Estimated by a model fitted to DFT

At the estimated r²SCAN+rVV10 level, a copper dialuminide (101) (I4/mcm)/rubidium auride (110) (Pm-3m) stack (remark: this method failed a lab check: work of separation) shows a work of separation W_sep of 1.33 J/m2.

According to estimated r²SCAN+rVV10, Pnma Ru2Si(100) on Pnma BaBr2(001) (remark: this method failed a lab check: work of separation) has a work of separation W_sep of 0.91 J/m2.

According to estimated r²SCAN+rVV10, a Nb2Se3 (10-1) (P2_1/m)/boron nitride (110) (F-43m) stack (remark: this method failed a lab check: work of separation) has a work of separation W_sep of 0.34 J/m2.

According to estimated r²SCAN+rVV10, P-6m2 WN(10-10) on Pmmn RuB2(001) has a work of separation W_sep of 2.4 J/m2.

At the estimated r²SCAN+rVV10 level, a niobium digermanide (0001) (P6_222)/PdCoO2 (01-15) (R-3m) stack shows a work of separation W_sep of 3.01 J/m2.

According to estimated r²SCAN+rVV10, a zirconium digermanide (001) (Cmcm)/MgPd (110) (Pm-3m) stack has a work of separation W_sep of 2.13 J/m2.

At the estimated r²SCAN+rVV10 level, a Ta2Se (001) (P4/nmm)/CuAu3 (110) (Pm-3m) stack shows a work of separation W_sep of 0.95 J/m2.

According to estimated r²SCAN+rVV10, Pm-3m TmAu(111) on R3m Sb2TeSe2(0001) (remark: this method failed a lab check: work of separation) has a work of separation W_sep of 1.84 J/m2.

According to estimated r²SCAN+rVV10, a strontium metasilicate (11-1) (C2/c)/yttrium orthoaluminate (001) (Pnma) stack has a work of separation W_sep of 0.86 J/m2.

At the estimated r²SCAN+rVV10 level, a potassium chloride (100) (Fm-3m)/cadmium telluride (110) (F-43m) stack shows a work of separation W_sep of 0.23 J/m2.

At the estimated r²SCAN+rVV10 level, Cmc21 MoP2(111) on R-3m As(0001) shows a work of separation W_sep of 0.73 J/m2.

According to estimated r²SCAN+rVV10, a V3B4 (110) (Immm)/iridium monosilicide (101) (Pnma) stack has a work of separation W_sep of 3.62 J/m2.

According to estimated r²SCAN+rVV10, a cobalt monosilicide (100) (P2_13)/indium phosphide (100) (F-43m) stack (remark: this method failed a lab check: work of separation) has a work of separation W_sep of 2.35 J/m2.

According to estimated r²SCAN+rVV10, Pm-3m Ti3AlC(100) on P63/m PrBr3(10-11) (remark: this method failed a lab check: work of separation) has a work of separation W_sep of 0.84 J/m2.

According to estimated r²SCAN+rVV10, a discandium carbide (0001) (P-3m1)/titanium monoxide (20-1) (C2/m) stack has a work of separation W_sep of 2.07 J/m2.

According to estimated r²SCAN+rVV10, a copper (110) (Fm-3m)/yttrium fluoride (010) (Pnma) stack (remark: this method failed a lab check: work of separation) has a work of separation W_sep of 0.55 J/m2.

According to estimated r²SCAN+rVV10, a zinc gallium telluride (100) (I-4)/YCuO2 (11-22) (P6_3/mmc) stack has a work of separation W_sep of 0.94 J/m2.

At the estimated r²SCAN+rVV10 level, a Ru5Si3 (100) (Pbam)/aluminum (110) (Fm-3m) stack shows a work of separation W_sep of 4.08 J/m2.

At the estimated r²SCAN+rVV10 level, an iron carbide (110) (Pnma)/Ir3Si (101) (I4/mcm) stack shows a work of separation W_sep of 4.63 J/m2.

At the estimated r²SCAN+rVV10 level, a titanium diboride (10-12) (P6/mmm)/MgCu2 (100) (Fd-3m) stack shows a work of separation W_sep of 3.2 J/m2.

According to estimated r²SCAN+rVV10, Pnma Cr3C2(101) on Im-3m Mo(110) has a work of separation W_sep of 5.51 J/m2.

At the estimated r²SCAN+rVV10 level, a HgCdTe2 (001) (P-4m2) [zincblende (100)]/boron phosphate (100) (I-4) stack shows a work of separation W_sep of 0.21 J/m2.

According to estimated r²SCAN+rVV10, a Pd4Se (100) (P-42_1c)/Hf5Ge3 (10-10) (P6_3/mcm) stack has a work of separation W_sep of 4.79 J/m2.

At the estimated r²SCAN+rVV10 level, an osmium (0001) (P6_3/mmc)/indium bismuthide (001) (P4/nmm) stack shows a work of separation W_sep of 2.19 J/m2.